The following values are all machine-learning estimates of the named functional's results, rather than calculations or measurements. Some random noise has been added.

For a single F interstitial at the interface that SiGe(001) forms with ZrGe2 (C49) (remark: an idealized interface), the ML-estimated r2SCAN segregation energy is about -1.1 eV.
If you need the bulk-to-interface segregation energy for Ca (fcc) on SiGe(110) with Be substituting for Si at the interface (remark: an idealized interface), ML-estimated r2SCAN gives -1.05 eV.
The ML-estimated r2SCAN result for the bulk-to-interface segregation energy of one Al atom in place of a host Ge atom at an interface site in the CoSi2 (fluorite type)/Ge(110) stack (remark: an idealized interface) is -1.21 eV.
For PtAl2 on Ge(001) with an interstitial F atom at the interface (remark: an idealized interface), ML-estimated r2SCAN gives the segregation energy (dopant energy at the best interface site minus that inside the semiconductor) as -0.7 eV.
Going by ML-estimated r2SCAN, the solute segregation energy (energy with the dopant at its preferred interface site less that with it in the semiconductor) for the ReSi/Si(111) heterointerface hosting the N_i defect (remark: an idealized interface) should be -0.93 eV.
This section concerns Ti at an interstitial site at the buried interface of TiGe2-covered Si(111) (remark: an idealized interface), whose energy of segregation (dopant at the optimal interface site minus dopant in the semiconductor) in ML-estimated r2SCAN is -1.1 eV.
ML-estimated r2SCAN predicts the best-site segregation energy (interface minus semiconductor interior) for Be on a host lattice site at the interface between ScPd and Ge(111) (remark: an idealized interface) to be -1.1 eV.
ML-estimated r2SCAN predicts the segregation energy per dopant atom for Se on a host lattice site at the boundary between SiGe3(001) and a film of amorphous Ta0.8Zr0.2O2.4 (remark: an idealized interface; a learned potential made the glass) to be -1.7 eV.
According to ML-estimated r2SCAN, the best-site segregation energy (interface minus semiconductor interior) for Mn at an interstitial site where PtGe (MnP type) meets Si(111) (remark: an idealized interface) equals -1.4 eV.
Result for one N atom in place of a host Si atom at the PdGa/Si(111) interface (remark: an idealized interface), ML-estimated r2SCAN level, bulk-to-interface transfer energy (dopant energy at the best interface site minus that in the semiconductor): -2.76 eV.
